# A fitted model's guesses for possibly hypothetical materials

formula & functional & Schottky barrier height for electrons [eV] \\
\hline
Os(0001)/LiCl(001) (rock salt structure) stack & ML-r²SCAN+rVV10 with HSE06 band edges & 4.29 \\
Ag(001)/LiCl(110) (rock salt structure) stack & ML-r²SCAN+rVV10 with HSE06 band edges & 3.73 \\
Pb(111)/KCl(110) (rock salt structure) stack & ML-r²SCAN+rVV10 with HSE06 band edges & 2.77 \\
Cu₃Au(111)/KBr(110) (rock salt structure) stack & ML-r²SCAN+rVV10 with HSE06 band edges & 2.47 \\
Ta(110) on TeO2(100) (paratellurite structure) & ML-r²SCAN+rVV10 with HSE06 band edges & 1.76 \\
Ir(111) on TiO2-ended SrTiO3(001) (cubic perovskite structure) & ML-r²SCAN+rVV10 with HSE06 band edges & 0.64 \\
Bi(0001)/BaO-terminated BaZrO₃(001) (cubic perovskite structure) stack & ML-r²SCAN+rVV10 with HSE06 band edges & 2.84 \\
Co(0001)/ZnWO₄(010) (wolframite structure) stack & ML-r²SCAN+rVV10 with HSE06 band edges & 0.58 \\